Estimates, from a fitted model

For each compound: ML-estimated fundamental gap [eV]; ML-estimated energy of formation [eV/atom]; ML-estimated modulus of compression [GPa]
Cu0.18HfS0.1Te1.9 0.31, -0.89, 46
Sc$_2$S$_{0.94}$Cl$_{0.06}$O$_2$ 3.98, -3.46, 140
Zn$_3$SnBr$_2$Cl$_6$ 4.16, -1.24, 18
PrMgAsO 1.95, -2.23, 80
CdS$_{0.4}$Te$_{0.6}$ 1.51, -0.60, 50
Dy$_4$Pd(SeO)$_4$ 0.83, -2.57, 90
Sm$_{0.41}$Tb$_{0.59}$VO$_4$ 3.49, -3.16, 120
BiTeClO3 3.06, -1.20, 42